* As4CuFe3Mn4 [Pm, monoclinic]: ML-DFT-HSE06 estimated E_g 0.00 eV
* monolayer WS2 on VN(100): ML-r²SCAN+rVV10 energy per unit area to separate the interface into unrelaxed slabs 0.57 J m⁻²
* Fe7Ru [I4/mmm, tetragonal]: ML-DFT-r2SCAN shear modulus 75 GPa
* O3Rb3Sc [I4/mcm, tetragonal]: ML-r²SCAN+U (remark: without LO-TO splitting) maximum zone-center phonon frequency (no LO-TO splitting) 664 1/cm
* I4/mmm In(001) on Fm-3m PbS(110): ML-r²SCAN+rVV10 (remark: this method failed a lab check) work of separation W_sep 0.61 J m⁻²
* Im-3m Ta(100) on F-43m CdTe(110): ML-r²SCAN+rVV10 with HSE06 band edges (remark: this method failed a lab check) φ_Bn 0.07 eV
* amorphous As0.56S0.44: an ML model of a learned potential mass per unit volume 3.37 g/cm3
* ordered Mg0.25Hg0.25Zn0.5S [I-42m, tetragonal], Zn-site Fe, at the defect's most favorable μ limit: ML-r²SCAN with HSE06 band edges (remark: further charges may be stable) E_form (E_F at midgap) 0.19 eV